Estimated by a model fitted to DFT

Within surrogate HSE06, Si on Ga's site next to W on Ga's site in zinc-blende GaAs (F-43m) (remark: shallow levels aren't counted) is found to have a transition level ε(2+/3+) measured down from the CBM of 1.24 eV. Within ML-predicted HSE06, a pair made of a lanthanum-for-gallium substitution and an aluminum-for-gallium substitution in beta-Ga2O3 is found to have a binding energy of the complex (Fermi level at the host's own trapped hole's level, energy released on pairing) of 0.11 eV. Within estimated HSE06, Al on Si's site next to Zr on Si's site in β-Si3N4 (P63/m) is found to have a binding energy of the complex (neutral pair from neutral constituents, energy released on pairing) of 0.07 eV. Within surrogate HSE06, interstitial Co next to interstitial Fe in zinc-blende ZnS (F-43m) is found to have a binding energy of the complex ((Co(i)-Fe(i))^{••} formed from Co(i)^{•} + Fe(i)^{•}, energy released on pairing) of -0.21 eV. A pair made of an oxygen interstitial and a manganese interstitial in α-Ge was studied in estimated HSE06, where its binding energy of the complex (neutral pair from neutral constituents, energy released on pairing) equals 0.53 eV. A pair made of an iron interstitial and a fluorine-for-carbon substitution in 4H-SiC was studied in ML-estimated HSE06, where its binding energy of the complex (neutral pair from neutral constituents, energy released on pairing) equals 1.96 eV. Within ML-r²SCAN, diffusion of interstitial aluminum in In2O3 (Ia-3, cubic) (bixbyite, +1 charge state) is found to have a migration barrier of 1.32 eV. Within surrogate HSE06, Ta on Al's site next to interstitial Cu in alpha-Al2O3 (R-3c) is found to have a binding energy of the complex ((Ta(Al)-Cu(i))^{•••••} formed from Ta(Al)^{••} + Cu(i)^{•••}, energy released on pairing) of -1.97 eV.